Q: What does ML-DFT (r2SCAN) give for a dilute Ta dopant in Zr (zirconium) (No. 194)?
A: The impurity solution energy relative to its pure element is 0.73 eV.

Q: What does ML-DFT (r2SCAN) give for a dilute S solute in W (Im-3m)?
A: The impurity solution energy relative to its pure element is 2.77 eV.

Q: What does ML-DFT (r2SCAN) give for a dilute S dopant in bcc chromium metal?
A: The impurity solution energy relative to its pure element is 1.29 eV.